Estimates from a network trained on simulations for known or invented materials (not simulated directly):

Q: What does ML-r2SCAN+U give for a single Hf ↔ Co site swap in CoHf₂O₅ [#63] (charge: 0)?
A: The energy required to interchange two atoms on nearby lattice sites is 0.96 eV.

Task: estimate the ML-r²SCAN result for Ca₂Si [#62] (at 300 kelvin).
Answer: lattice thermal conductivity κ_pure of isotopically pure material 2.37 W m⁻¹ K⁻¹

Task: estimate the ML-r²SCAN result for CaGa₂O₄ [#173].
Answer: effective mass of a hole (m*_h) 8.2 m₀

Q: What does ML-HSE give for the (110) facet of La₂ZrO₅ [#62] (from the bulk band edges)?
A: The VBM depth below vacuum is 6.28 eV.

Q: What does an ML model of a dielectric-dependent hybrid+SOC give for NaSbO₃/Sr₀.₅Ca₀.₅Sn₀.₇₅Ge₀.₂₅O₃, (001) orientation, at the in-plane lattice constant of SrHf₀.₅Ge₀.₅O₃ (remark: this method failed a lab check)?
A: The valence-band edge of the first layer above that of the second layer is -0.14 eV.

Q: What does ML-r²SCAN give for Ba₃ZnPtO₆ [#167] (remark: without LO-TO splitting)?
A: The highest phonon wavenumber at q = 0 (without LO–TO splitting) is 603 cm^-1.

Task: estimate the ML-r²SCAN result for AlGa₆AgSe₂S₉ [#2].
Answer: electron band mass 0.28 m₀

Task: estimate the ML-r²SCAN result for Sr₃Mg₇Zn₂ [#166].
Answer: plasma energy 4.02 eV

Q: What does ML-r2SCAN with HSE06 band edges give for a carbon-for-oxygen substitution in Sr₅Pu₂O₉ [#150] (remark: further charges may be stable)?
A: The transition level ε(0/−1) measured from the VBM is 2.23 eV.

Task: estimate the ML model of the study of a defect (r2SCAN, against HSE06's band edges) result for hydrogen at an interstitial site in Sc₂Se₃ [#70] (remark: further charges may be stable).
Answer: defect formation energy at mid-gap under the most favorable growth conditions 1.41 eV

Q: What does ML-r²SCAN give for Zn₂Pd₃Pb [#129]?
A: The B_0 is 110 GPa.

Task: estimate the ML-r²SCAN result for the a-SiO₂/a-HfO₂ interface with Al–Ga oxide interlayer (cation ratio 50:50) (remark: a learned potential made the glass; this method failed a lab check; the HfO2 is largely crystalline).
Answer: shift in threshold voltage 0.166 V

Task: estimate the ML-r2SCAN+rVV10 result for Ga5As4 [I-4m2].
Answer: enthalpy of formation -0.28 eV per atom

Task: estimate the ML-r2SCAN+rVV10 with HSE06 band edges result for Pm-3m TbHg(100) on R-3m Sb2Te3(0001) (remark: this method failed a lab check; 4f levels left out).
Answer: n-type Schottky barrier -0.18 eV

Q: What does an ML model of a dielectric-dependent hybrid+SOC give for PbGeO₃/CaTiO₃, (001) orientation, at the in-plane lattice constant of KNbO₃ (remark: this method failed a lab check)?
A: The valence-band edge of the first layer above that of the second layer is 0.69 eV.

Q: What does ML-r2SCAN+rVV10 give for the (210) facet of ZrWO₅ [#57]?
A: The VBM depth below vacuum is 7.79 eV.